Approximate values from a learned model for real and hypothetical materials

When NaAlZn$_{7}$O$_{5}$F$_{8}$ (P6$_{3}$mc, hexagonal) is calculated with ML-r²SCAN, the hole effective mass m$_{p}$* is 4.0 m0.
When Mg$_{2}$CS$_{9}$N$_{8}$O$_{7}$ (C2/m, monoclinic) is calculated with ML-r2SCAN+rVV10, the hole effective mass m$_{p}$* is 7.0 m0.
When LaLuYO$_{3}$(OH)Se (R$\bar{3}$m, rhombohedral) is calculated with ML-r2SCAN+rVV10, the hole effective mass m$_{p}$* is 1.12 m0.
We ran ML-r2SCAN+rVV10 on CsGeP (R3m, rhombohedral) and found that its hole effective mass m$_{p}$* is 0.52 m0.
When MgCe(PO$_{4}$)$_{2}$ (C2, monoclinic) is calculated with ML-r²SCAN, the hole effective mass m$_{p}$* is 4.4 m0.
When MgAl2Ge2 (P-3m1) is calculated with ML-r²SCAN, the hole effective mass m$_{p}$* is 0.33 m0.
We ran ML-r2SCAN+rVV10 on K4La3CeCu6S11 (#166) and found that its hole effective mass m$_{p}$* is 15.9 m0.
When RbY$_{2}$Ag$_{3}$S$_{5}$ (Cmcm, orthorhombic) is calculated with ML-r²SCAN, the hole effective mass m$_{p}$* is 0.85 m0.